Approximate values: calculated results with some random noise added.

For reference, the approximate r2SCAN+rVV10 with HSE06 band edges electron injection barrier for rutile-structured TiO2(100) with a Cu(001) overlayer is about 0.4 eV.
The approximate HSE06 hybrid DFT value of the E_m along [0 0 1] for Ta migration by the interstitial mechanism in HfSiO4 (I41/amd, zircon-type, charge +5) is about 1.0 eV.
Note on the vacancy–Si complex (V_Sb–Si_Sb) in GaSb (remark: Si_Sb–v_Sb can rearrange into a lower defect; v_Sb can rearrange into a lower defect): binding energy E_b (> 0 is attractive) for neutral pair from neutral constituents with approximate HSE06 hybrid DFT is about 1.11 eV.
Approximate r2SCAN+rVV10 | In(101) on Ni2B(101) (CuAl2 structure) (remark: this method failed its lab check) | work of interfacial separation per unit area | 2.6 J/m^2
Method: approximate HSE06 hybrid DFT; property: barrier to long-range migration in three dimensions; structure: C interstitial migration in Y3Al5O12 (Ia-3d, cubic, garnet, +4 charge state); value: 2.17 eV.
The approximate r2SCAN meta-GGA result for the barrier to long-range migration in three dimensions of F interstitial migration in Au is about 0.7 eV.
This section concerns P on C's site next to P on C's site in C (Fd-3m), whose metastable (+1/+2) double donor level above the valence band in approximate HSE06 hybrid DFT is about 3.0 eV.
For reference, the approximate HSE06 hybrid DFT binding energy E_b (> 0 is attractive) for (Ge_Zr–Ge_Zr)′′′′ from Ge_Zr′′ + Ge_Zr′′ for Ge on Zr's site next to Ge on Zr's site in monoclinic ZrO2 (P21/c) is about -0.3 eV.
Q: What is the approximate r2SCAN+rVV10 with HSE06 band edges hole barrier from WS2 into BiITe for BiITe on WS2 (remark: this method failed a lab check: barrier for holes)? A: 0.04 eV.
The short answer is that the approximate r2SCAN+rVV10 with HSE06 band edges electron barrier from BaTe2 into HfSe2 for a film of trigonal HfSe2(0001) on tetragonal BaTe2(112) is about -1.30 eV.
We consider the amorphous HfO2/W3Cr interface (remark: a learned potential made the glass), for which the approximate r2SCAN meta-GGA unrelaxed work of adhesion is 2.8 J/m^2.
With exchange and correlation described by approximate HSE06 hybrid DFT, the metastable (-4/-3) transition level below the conduction band for the P–N complex (P_Si–N_O) in hafnon (HfSiO4) (remark: N_O–P_Si(-4) has rearranged away from the named sites; some electrons of N_O–P_Si(-4) may be the host's own) is 1.6 eV.
For a system consisting of the vacancy–Sn complex (V_O–Sn_In) in bixbyite In2O3, the approximate r2SCAN meta-GGA minimum energy found with respect to the nearest pair for charge +3 and defect–defect distance 4.98 Å is -0.3 eV.
At the approximate HSE06 hybrid DFT level, the (+1/+2) double donor level above the valence band for C on Ga's site next to interstitial F in wurtzite GaN (P63mc) (remark: C_Ga–F_i(+2) can rearrange into a lower defect; C_Ga–F_i can rearrange into a lower defect) is 0.9 eV.
When the In-for-Si substitution at plane 2, site 1 (4-fold coordinated by Si) in a-Ti0.50Si0.50-on-Si contact sample 4 is treated with approximate r2SCAN (VASP, relaxed, spin orbit: False), the segregation energy relative to the bulk is about -0.83 eV.
For the segregation energy from bulk GaAs of silicon sitting on aluminum or gallium sites where the Al0.25Ga0.75As layer meets the underlying GaAs(001) (0.78×10¹⁴ cm⁻²), approximate r2SCAN meta-GGA yields about 0.02 eV.
If you need the segregation energy from bulk In0.5Ga0.5P for Zn in place of Al, Ga or In at the interface of In0.5Al0.5P on In0.5Ga0.5P(001) (1.55×10¹⁴ per cm²), approximate r2SCAN meta-GGA gives about 0.0 eV.
Going by approximate r2SCAN+rVV10 with HSE06 band edges, the hole barrier from HfS3 into GaTe for 1L-GaTe/1L-HfS3 (remark: this method failed a lab check: barrier for holes) should be -1.06 eV.
